Machine-learning estimates, not calculations

compound, space group, case, functional, remark, result
wurtzite GaN, -, Cd_Ga-Sr_Ga pair, ML-HSE06, -, binding energy (positive if they attract) (between neutral defects) 0.43 eV
HfO2, Pca21, nearest-neighbor pair of a Sr_Hf substitution and Al in place of one Hf atom, surrogate HSE06, -, binding energy of the pair in charge state -3 0.11 eV
β-Ga2O3, -, gallium atom at an interstitial site beside iodine in place of one oxygen atom, estimated HSE06, -, binding energy in the neutral charge state -0.22 eV
MgO, Fm-3m, first-neighbour pair formed by one F atom in an interstitial position and a vacant O site, estimated HSE06, -, complex binding energy for total charge 0 1.58 eV
diamond cubic Si, Fd-3m, single Co interstitial as a nearest neighbour of Bi on the Si sublattice, ML-estimated HSE06, shallow levels aren't counted, depth of the +2/+1 level below the CBM 0.43 eV
ZrO2, -, "Mo interstitial with charge +6, monoclinic", ML-r2SCAN, -, hopping barrier for long-range diffusion 2.23 eV
In2O3, Ia-3, "Ta_int with charge +2, bixbyite", ML-estimated r2SCAN, -, migration barrier 1.74 eV
zinc-blende BAs, -, "nearest-neighbor pair of an extra, interstitial Na atom and substitutional Si on the B sublattice", ML-HSE06, shallow levels aren't counted, ε(+2/0) referenced to the valence band edge 1.59 eV